A Be_Al center in Al2O3 (No. 167) was studied in ML-r²SCAN with HSE06 band edges (remark: further charges may be stable), where its transition level above valence band (0/-1) equals 1.92 eV. An In_Sb center in Ca2AuSb (No. 225) was studied in ML-r²SCAN+rVV10 with HSE06 band edges (remark: further charges may be stable), where its transition level above valence band (0/-1) equals 0.00 eV. Within ML-r²SCAN with HSE06 band edges, a Li_Zn center in RbZnCl3 (No. 194) (remark: further charges may be stable) is found to have a transition level above valence band (0/-1) of 1.33 eV. Within ML-HSE, a N_O center in BaSr2MgGe2O8 (No. 164) (remark: further charges may be stable) is found to have a transition level above valence band (0/-1) of 2.32 eV.